Calculated results with some random noise added

{"formula": "zinc-blende GaAs", "case": "empty Ga lattice site paired with the Zn-on-Ga substitution at nearest-neighbour distance", "xc": "approximate HSE06", "remark": "Zn_Ga–v_Ga(0) can rearrange into a lower defect; the host may rearrange around Zn_Ga–v_Ga(0); Zn_Ga–v_Ga can rearrange into a lower defect; v_Ga can rearrange into a lower defect", "binding energy (attraction positive) for Zn_Ga(-1) + v_Ga(0) + h⁺ → Zn_Ga–v_Ga(0) [eV]": 0.46}
{"formula": "sapphire (Al2O3)", "case": "N on O's site next to a vacancy of Al", "xc": "approximate HSE06", "remark": "N_O–v_Al(+1) can rearrange into a lower defect; N_O–v_Al can rearrange into a lower defect; v_Al can rearrange into a lower defect", "binding energy associated with N_O(+1) + v_Al(0) → N_O–v_Al(+1) [eV]": 4.79}
{"formula": "HfZrO4", "sg": "Pc", "case": "nearest-neighbor pair of a Ta_Hf substitution and nitrogen in place of one oxygen atom, an ordered alloy", "xc": "approximate HSE06", "neutral-state association energy [eV]": 3.26}
{"formula": "HfO2", "sg": "Pca21", "case": "Sc on Hf's site next to interstitial H", "xc": "approximate HSE06", "defect-pair binding energy for Sc_Hf(-1) + H_i(-1) → Sc_Hf–H_i(-2) [eV]": -0.21}
{"formula": "silicon", "case": "substitutional Zn on the Si site and an extra C atom between lattice sites side by side", "xc": "approximate HSE06", "remark": "Zn_Si–C_i(0) can rearrange into a lower defect; Zn_Si–C_i(0) has rearranged away from the named sites; the host may rearrange around Zn_Si–C_i(0); Zn_Si–C_i can rearrange into a lower defect", "binding energy for all-neutral constituents [eV]": 1.96}
{"formula": "wurtzite GaN", "case": "vacancy left by a missing N atom and one As atom in place of a host N atom on neighbouring sites", "xc": "approximate HSE06", "binding energy (positive if they attract) (between neutral defects) [eV]": 0.82}
{"formula": "rutile GeO2", "case": "complex of Si occupying one Ge site and one As atom in place of a host Ge atom at nearest-neighbour separation", "xc": "approximate HSE06", "binding energy evaluated at mid-gap [eV]": 0.26}